# Approximate values from a learned model for possibly hypothetical materials (not calculations)

ML-r2SCAN meta-GGA run on amorphous Hf75Sr25 oxide (remark: a learned potential made the glass) finished: static dielectric constant = 16.8
ML-r2SCAN+rVV10 run on melt-quenched amorphous Ti0.55Nb0.41La0.04O2.185 (remark: a learned potential made the glass) finished: Young's modulus = 96 GPa
ML-r2SCAN+rVV10 run on CuC3N2H4Cl3 (space group #2) finished: hole mass = 9.1 m_e
ML-HSE06+SOC run on Zn0.25Mg0.75S0.4375Te0.5625/Zn0.75Cd0.25S0.1875Se0.125Te0.6875 on ZnTe(001) (remark: this method failed a lab check) finished: hole barrier from the first layer into the second = -0.57 eV
ML-r2SCAN+rVV10 run on Sr2Ca2Bi2S (space group #139) finished: predicted band gap = 1.01 eV
ML-r2SCAN+rVV10 with HSE06 band edges run on Sn(101)–single-layer phosphorene interface (remark: this method failed a lab check) finished: electron barrier = 0.46 eV
ML-r2SCAN with HSE06's shift run on amorphous Te72Mg14B14 oxynitride with 33% N (remark: a learned potential made the glass; this method failed a lab check) finished: predicted Tauc gap = 2.90 eV
ML-r2SCAN meta-GGA run on TiCu on 4H-SiC(000-1) finished: interface energy = 1.07 J/m²
ML-HSE06+SOC run on interface of Hg0.4375Cd0.5625S0.375Se0.625 with ZnxHg1−xSe (x = 0.0625) on InP(001) (remark: this method failed a lab check) finished: electron barrier from the first layer into the second = -0.39 eV
ML-r2SCAN meta-GGA run on Na3Si7 (space group Cmmm), (110) surface finished: work function = 3.29 eV
ML-HSE06 hybrid DFT run on (110)-oriented LuBeAlO4 surface (space group #62), from the bulk band edges finished: ionization potential = 7.77 eV
ML-r2SCAN meta-GGA run on Sc2ZrN3 (space group Fmmm), (001) surface finished: surface energy = 1.51 J/m²